Learned estimates of DFT results for materials that may not exist (not first-principles results).

ML-r2SCAN+rVV10 with HSE06 band edges predicts that a CoS₂(100)/BaTiF₆(11-20) Schottky contact (remark: this method failed a lab check) has an n-type Schottky barrier height of 0.89 eV.
ML-r2SCAN+rVV10 with HSE06 band edges gives a Ba₂Nb₅O₉(001)/Sr₂GeSe₄(010) Schottky contact (remark: this method failed a lab check) an n-type Schottky barrier height of 0.68 eV.
ML-r2SCAN+rVV10 with HSE06 band edges gives P6/mmm YSi2(10-10) on P63/mmc InSe(0001) (remark: this method failed a lab check) an n-type Schottky barrier height of -0.14 eV.
ML-r2SCAN+rVV10 with HSE06 band edges predicts that a CuAu₃(111)/CaF₂(111) Schottky contact, coincidence cell 2 (remark: this method failed a lab check) has an n-type Schottky barrier height of 4.32 eV.
ML-r2SCAN+rVV10 with HSE06 band edges gives a NbSi₂(10-11)/AlAsO₄(01-12) Schottky contact (remark: this method failed a lab check) an n-type Schottky barrier height of 1.40 eV.
ML-r2SCAN+rVV10 with HSE06 band edges gives a TaSe₃(10-1)/6H SiC(0001)B Schottky contact (remark: this method failed a lab check) an n-type Schottky barrier height of 1.70 eV.
ML-r2SCAN+rVV10 with HSE06 band edges gives a Pm(0001)/ZnO(10-10) Schottky contact (remark: this method failed a lab check; 4f levels left out) an n-type Schottky barrier height of -0.21 eV.
ML-r2SCAN+rVV10 with HSE06 band edges predicts that an InTe(110)/KDyS₂(10-14) Schottky contact (remark: this method failed a lab check; 4f levels left out) has an n-type Schottky barrier height of 1.39 eV.
ML-r2SCAN+rVV10 with HSE06 band edges predicts that a VRh₃(110)/CrN(100) Schottky contact (remark: this method failed a lab check) has an n-type Schottky barrier height of 0.42 eV.
ML-r2SCAN+rVV10 with HSE06 band edges gives a MgPd(100)/AlP(110) Schottky contact (remark: this method failed a lab check) an n-type Schottky barrier height of 0.82 eV.
ML-r2SCAN+rVV10 with HSE06 band edges predicts that a TiGe₂(111)/rhombohedral MoS₂(0001) Schottky contact (remark: this method failed a lab check) has an n-type Schottky barrier height of 0.48 eV.
ML-r2SCAN+rVV10 with HSE06 band edges predicts that a TiB₂(0001)/AgScSe₂(0001) Schottky contact, coincidence cell 2 (remark: this method failed a lab check) has an n-type Schottky barrier height of 0.47 eV.
ML-r2SCAN+rVV10 with HSE06 band edges predicts that a TaAs₂(20-1)/Al₅C₃N(0001) Schottky contact (remark: this method failed a lab check) has an n-type Schottky barrier height of 1.49 eV.
ML-r2SCAN+rVV10 with HSE06 band edges gives an Au(100)/K₂PtS₂(011) Schottky contact (remark: this method failed a lab check) an n-type Schottky barrier height of 1.30 eV.
ML-r2SCAN+rVV10 with HSE06 band edges predicts that a PtSe₂(0001)/TeO₂(110) Schottky contact (remark: this method failed a lab check) has an n-type Schottky barrier height of 2.68 eV.
ML-r2SCAN+rVV10 with HSE06 band edges gives a TbMg(110)/InGaO₃(10-12) Schottky contact (remark: this method failed a lab check; 4f levels left out) an n-type Schottky barrier height of -0.52 eV.
ML-r2SCAN+rVV10 with HSE06 band edges predicts that a TiC(100)/Ba₂TiO₄(10-1) Schottky contact (remark: this method failed a lab check) has an n-type Schottky barrier height of 2.60 eV.
ML-r2SCAN+rVV10 with HSE06 band edges predicts that Fm-3m NiSi2(110) on I41/amd TiO2(112) (remark: this method failed a lab check) has an n-type Schottky barrier height of 0.19 eV.
ML-r2SCAN+rVV10 with HSE06 band edges gives a Ta₃Al₂C(110)/SrCO₃(101) Schottky contact (remark: this method failed a lab check) an n-type Schottky barrier height of 1.90 eV.
ML-r2SCAN+rVV10 with HSE06 band edges gives P42/mnm RuO2(100) on Fm-3m HgF2(111) (remark: this method failed a lab check) an n-type Schottky barrier height of -0.20 eV.
ML-r2SCAN+rVV10 with HSE06 band edges predicts that a ThTe(110)/KYS₂(10-14) Schottky contact (remark: this method failed a lab check) has an n-type Schottky barrier height of 0.27 eV.
ML-r2SCAN+rVV10 with HSE06 band edges predicts that R-3m Ti5Al2C3(0001) on R-3m RbTmS2(10-11) (remark: this method failed a lab check; 4f levels left out) has an n-type Schottky barrier height of 0.42 eV.
ML-r2SCAN+rVV10 with HSE06 band edges predicts that a Co₂B(110)/CaNb₂O₄(100) Schottky contact (remark: this method failed a lab check) has an n-type Schottky barrier height of 1.73 eV.
ML-r2SCAN+rVV10 with HSE06 band edges gives a BaMoO₃(100)/BeO(10-10) Schottky contact (remark: this method failed a lab check) an n-type Schottky barrier height of 5.05 eV.